Estimates, from a fitted model

# ML-estimated energy gap [eV]
Rb3SiTe3 is 2.42
Pb0.87Sr0.13S is 1.09
BaSr2WO6 is 3.67
RbBrO2F2 is 4.86
NaSbSe2F6 is 2.83
tetragonal AgLaTe2 (I-42d) is 1.19
ErCaGaO4 is 5.13
Ba3Ta2Sc2O11 is 4.39
orthorhombic MgAl1.8Ga0.2S4 (Pnma) is 4.02
K2Na2SmHO3 is 3.82
EuHgSiO4 is 2.87
Mn2TeS is 2.15
SrTe2O5 is 3.83
Ag3Bi8Se11Br3Cl2 is 1.02
Ba2AlF7 is 10.03
Cs4Na2CaP2S9 is 3.38
NaCr5Te8 is 0.19
hexagonal CeMg3P3 (P63/mmc) is 0.91
Li2CeSb2 is 0.46
Tb3Cu2SiSbO11 is 2.51
CsCa2P3O10 is 7.15
SrZnGeSe4 is 2.45
Ba(ScS2)2 is 2.37
Y(InS2)3 is 1.27
CuGa0.69In0.31Te2 is 1.19
Ba3GaSe4Br is 2.89
Sr6Ta2Cu3Mo3O23 is 2.12
Bi0.28As1.72Se2.73S0.27 is 1.39
Ag2TeO4 is 2.08
YbV2GdO8 is 3.56
Ag0.07Na0.93AsSe2 is 1.77
Gd2WO6 is 4.05